Learned estimates of DFT results for materials that may not exist (not calculations)

Within ML-r2SCAN meta-GGA, RhMg2SiO6 (P1) is found to have a hydrostatic pressure coefficient of the energy gap of -5 meV/GPa.